| formula | space group | method | refractive index at 589 nm (across c) |
|---|---|---|---|
| Ag1 F1 O2 Ra2 | R-3m | ML-r2SCAN shifted to the HSE06 gap | 1.93 |
| Rb3CoS3 | P63/m | ML-r2SCAN+U shifted to the HSE06 gap | 2.19 |
| Br4 Fr2 I2 Ti1 | I4/mmm | ML-r2SCAN+rVV10 shifted to the HSE06 gap | 2.36 |
| Cs3Rb3P2 | I422 | ML-r2SCAN shifted to the HSE06 gap | 2.47 |
| Ga1 Hg1 La3 S7 | P6<sub>3</sub> | ML-r2SCAN shifted to the HSE06 gap | 2.70 |
| Ba2 Bi1 I1 | R-3m | ML-r2SCAN+rVV10 shifted to the HSE06 gap | 3.00 |
| Cs2 F6 Ru1 | P-3m1 | ML-r2SCAN shifted to the HSE06 gap | 1.61 |
| manganese monoselenide | P6<sub>3</sub>/mmc | ML-r2SCAN+rVV10 shifted to the HSE06 gap | 3.15 |
| Ag1 F1 O2 Sr2 | R-3m | ML-r2SCAN shifted to the HSE06 gap | 1.90 |
| F4 Gd1 K1 | I4<sub>1</sub>/amd | ML-r2SCAN shifted to the HSE06 gap | 1.46 |
| Cl8 O13 | R-3 | ML-r2SCAN+U shifted to the HSE06 gap | 1.91 |
| Ga4 P4 Te1 Zn1 | R3m | ML-r2SCAN+rVV10 shifted to the HSE06 gap | 3.31 |
| Co2 F6 Ga1 | P4<sub>2</sub>/mnm | ML-r2SCAN+U shifted to the HSE06 gap | 1.53 |
| As4 Cd4 Ga16 P12 S3 Te1 | R3m | ML-r2SCAN+rVV10 shifted to the HSE06 gap | 3.26 |
| Pb3 Se4 Sr1 | I4/mmm | ML-r2SCAN+rVV10 shifted to the HSE06 gap | 4.66 |
| As2 C1 Cs3 S6 | P-3m1 | ML-r2SCAN shifted to the HSE06 gap | 2.33 |
| Mo1 O6 Sr1 Zr1 | P4<sub>2</sub>nm | ML-r2SCAN shifted to the HSE06 gap | 2.30 |
| BiMg2PO6 | R3 | ML-r2SCAN shifted to the HSE06 gap | 2.02 |
| Bi6 Ca1 Cu1 I6 O8 | I4mm | ML-r2SCAN+rVV10 shifted to the HSE06 gap | 2.79 |
| Li1 Se2 V1 | P6<sub>3</sub>/mmc | ML-r2SCAN shifted to the HSE06 gap | 3.34 |
| O12 Re1 Y6 | R-3 | ML-r2SCAN shifted to the HSE06 gap | 2.09 |
| N2 S6 Zn2 | R-3 | ML-r2SCAN+rVV10 shifted to the HSE06 gap | 2.85 |
| Be1 Br36 Er1 Nb12 Sc2 | P-31c | ML-r2SCAN+rVV10 shifted to the HSE06 gap | 2.46 |
| Sr3Ga2(SeO3)6 | R-3c | ML-r2SCAN shifted to the HSE06 gap | 1.88 |
| Au2 K2 Te4 Ti1 | P4<sub>2</sub>/mcm | ML-r2SCAN shifted to the HSE06 gap + spin-orbit coupling | 3.72 |
| Ca2 F5 I2 Rb3 | I4/mmm | ML-r2SCAN+U+rVV10 shifted to the HSE06 gap | 1.67 |
| Br1 O12 P3 Sn5 | P6<sub>3</sub>/m | ML-r2SCAN shifted to the HSE06 gap | 2.09 |
| K1 O1 Pr1 Te1 | R-3m | ML-r2SCAN shifted to the HSE06 gap + spin-orbit coupling | 2.52 |
| CdSeO4 | I-4 | ML-r2SCAN shifted to the HSE06 gap | 1.67 |
| RbClF2 | R-3m | ML-r2SCAN shifted to the HSE06 gap + spin-orbit coupling | 1.41 |
| Pb5Fe3Br19 | I4cm | ML-r2SCAN shifted to the HSE06 gap + spin-orbit coupling | 2.37 |
| Ba3 Ge5 Rb12 Si10 | P4/mmm | ML-r2SCAN shifted to the HSE06 gap | 3.48 |